We used a machine-learned model to estimate what the named method would give for every value below; these are not calculations or measurements. Some random noise has been added.

System: ZnTe containing the Bi-on-Te substitution and a vacancy left by a missing Zn atom as nearest neighbours; functional: ML-estimated HSE06; binding energy (cost of moving the two defects far apart, all species neutral): 0.4 eV.
Going by ML-estimated HSE06, the neutral complex binding energy for substitutional Nb on the Si site next to the Al_i defect in Si3N4 (P63/m) should be 1.3 eV.
If ML-estimated HSE06 is used for interstitial C and one Zn atom in an interstitial position in adjacent positions in the rutile TiO2 lattice, the resulting binding energy (drop in energy from two distant neutral defects to one neutral pair) is about 0.43 eV.
For bixbyite Y2O3 with the Cu interstitial sitting right next to Fe at a site normally held by Y, ML-estimated HSE06 gives the binding energy (neutral pair relative to its separate neutral parts, positive if bound) as 1.6 eV.
Modelling a complex of the Se-on-C substitution and the Ta_i defect at nearest-neighbour separation in 4H-SiC (remark: all defects neutral) with ML-estimated HSE06, one finds that the defect-pair binding energy is 0.20 eV.
Density functional theory with ML-estimated HSE06 puts the pair binding energy for a complex of interstitial Ti and a single W atom replacing Ga at nearest-neighbour separation in GaN (remark: all defects neutral) at 0.54 eV.
The ML-estimated HSE06 prediction for the association energy (energy released on pairing, with all species neutral) of a pair of adjacent defects in β-Si3N4 comprising Sn at a site normally held by Si and Bi at a site normally held by N is 1.96 eV.
For the binding energy (cost of moving the two defects far apart, all species neutral) for one Ga atom in place of a host Sc atom directly beside the Pd_i defect in Sc2O3, the ML-estimated HSE06 value is 1.6 eV.
Result for a defect pair in zinc-blende GaSb with one As atom in place of a host Sb atom next to an interstitial Mn atom (remark: all defects neutral), ML-estimated HSE06 level, pairwise binding energy: about 0.4 eV.
In the case of the first-neighbour pair formed by interstitial F and a single Sb atom replacing S in ZnS (F-43m), the neutral-pair binding energy (positive when the pair is more stable than its separate neutral parts) from ML-estimated HSE06 is about 1.00 eV.
As for Pt on the Zn sublattice immediately neighbouring one Bi atom in place of a host Te atom in zinc-blende ZnTe, the neutral-pair binding energy with ML-estimated HSE06 comes out at 2.0 eV.
The ML-estimated HSE06 prediction for the neutral-pair binding energy of the Sb_O substitutional defect in the first coordination shell of Y substituting for Si in α-quartz SiO2 is 3.4 eV.
The ML-estimated HSE06 result for the neutral-state binding energy of Ca on the Zn sublattice and a single S vacancy in adjacent positions in the ZnS lattice is about 1.27 eV.
Using ML-estimated HSE06, we find that the defect-pair binding energy (all species neutral, positive for attraction) for the 1NN complex of Br substituting for O with the Be_Al substitutional defect in θ-Al2O3 is 6.5 eV.
The ML-estimated HSE06 data give the pair dissociation energy (energy needed to split the neutral pair into isolated neutral defects) for Ti substituting for In immediately neighbouring substitutional Ti on the Ga site in InGaZnO4 as 0.4 eV.
Note that the ML-estimated HSE06 defect binding energy (pair and separate parts all uncharged, positive means bound) for the 1NN complex of one Na atom in place of a host Zr atom with Bi occupying one Zr site in ZrO2 (P21/c) is 3.8 eV.
